Crystal	Functional	Remark	Result
a-Si0.6Ta0.29La0.11O1.07N0.68	ML-HSE06	a learned potential made the glass	estimated gap with tail states 3.50 eV
amorphous La2O3/MgO-doped SiO2 (4.7 mol% La2O3 and 4.2 mol% MgO)	ML-HSE06	a learned potential made the glass	estimated gap with tail states 5.86 eV
a-SiO2-MgO-Y2O3 (20.8 mol% MgO and 9.3 mol% Y2O3, balance SiO2)	ML-HSE06	a learned potential made the glass	estimated gap with tail states 5.72 eV
amorphous Te oxynitride with 29% N	ML-r2SCAN	a learned potential made the glass	estimated gap with tail states 1.84 eV
amorphous La2O3/Sc2O3-doped SiO2 (4.8 mol% La2O3 and 2.7 mol% Sc2O3)	ML-HSE06	a learned potential made the glass	estimated gap with tail states 5.95 eV
a-Si0.82Al0.15Zr0.03O1.68N0.17	ML-r2SCAN	a learned potential made the glass	estimated gap with tail states 3.76 eV
a-As47S30Ge23	ML-HSE06	a learned potential made the glass	estimated gap without tail states 1.89 eV
amorphous Ge20Ga18Se52Te10	ML-HSE06	a learned potential made the glass	estimated gap without tail states 2.03 eV
amorphous Sr46Sb38Mg13Ti3 oxide	ML-r2SCAN	a learned potential made the glass	estimated gap with tail states 3.21 eV
a-Y2O3-TiO2-Ga2O3 (36.1 mol% TiO2 and 14.8 mol% Ga2O3, balance Y2O3)	ML-r2SCAN	a learned potential made the glass	estimated gap with tail states 3.56 eV
a-As57Se43	ML-r2SCAN+D3	a learned potential made the glass	estimated gap without tail states 1.55 eV
a-Sb67Se33	ML-HSE06	a learned potential made the glass	estimated gap without tail states 1.27 eV
amorphous As29Sb10S51Te10	ML-HSE06	a learned potential made the glass	estimated gap without tail states 2.16 eV
a-Se74Si14As12	ML-r2SCAN+D3	a learned potential made the glass	estimated gap without tail states 1.85 eV
a-Y0.4Si0.39Ta0.21O0.95N0.64	ML-HSE06	a learned potential made the glass	estimated gap with tail states 3.74 eV
amorphous As56Ta22Al13Y9 oxide	ML-HSE06	a learned potential made the glass	estimated gap with tail states 4.75 eV